Q: What does ML-r2SCAN+U+rVV10 give for Rb3Pb2Br2Cl5 (space group I4/mmm, tetragonal)?
A: The conduction-band effective mass is 0.37 m_0.

Task: estimate the ML-r2SCAN+rVV10 with HSE06 band edges result for ilmenite-type CaSnO3(10-14) contacted by cubic LaSe(100) (remark: this method failed a lab check).
Answer: Φ_Bn 0.23 eV

Task: estimate the ML-r²SCAN result for the SrMg15MnZnCu (20-1) surface (space group Cm, monoclinic).
Answer: specific surface energy 0.78 J m⁻²

Task: estimate the ML-r2SCAN+rVV10 result for Ru(0001) deposited on B-terminated Ta2B(001) (remark: this method failed a lab check).
Answer: interface separation energy 5.46 J m⁻²

Q: What does ML-r²SCAN give for CaBeAg10Sb2O12 (space group P-1)?
A: The effective hole mass is 3.23 m_0.

Task: estimate the ML-r2SCAN+U result for BaLaCu7SbO11 (space group P2_1, monoclinic).
Answer: static dielectric constant κ 16.3

Q: What does ML-r²SCAN give for the Sc3AlNi8 (11-26) surface (space group R3m, rhombohedral)?
A: The specific surface energy is 2.07 J m⁻².

Q: What does ML-r²SCAN give for the Cd3Ni/amorphous SiO2 interface (remark: a learned potential made the glass; this method failed a lab check)?
A: The effective work function (EWF) is 3.80 eV.

Q: What does ML-r²SCAN give for the (100) surface of BeGe2P2 (space group P1)?
A: The IP is 5.11 eV.

Task: estimate the ML-HSE06 with spin–orbit coupling result for the interface of In0.25Ga0.75As0.375P0.625 with In0.3125Ga0.6875As, coherently strained to (001)-oriented InP (remark: this method failed a lab check).
Answer: conduction-band edge of In0.3125Ga0.6875As above that of In0.25Ga0.75As0.375P0.625 -0.36 eV

Task: estimate the ML-r²SCAN result for the KNb12C8Se8 (10-11) surface (space group P-3m1, trigonal).
Answer: E_vac − E_F 4.30 eV

Q: What does ML-r²SCAN give for MgZn2(AsO4)2 (space group P21/c)?
A: The conduction-band effective mass is 0.41 m_0.